monoclinic Cu2CoSiTe2S2 (C2)
functional: ML-r2SCAN
absolute infrared intensity of the most intense band: 403 km/mol